{"formula": "Fe3Y on amorphous ZrO2", "xc": "ML-r²SCAN", "remark": "a learned potential made the glass", "unrelaxed work of adhesion [J/m^2]": 3.43}
{"formula": "manganese nickel germanide (MnNi5Ge3)", "sg": "P63/mcm", "case": "(11-22) surface plane", "xc": "ML-r²SCAN", "work function [eV]": 4.63}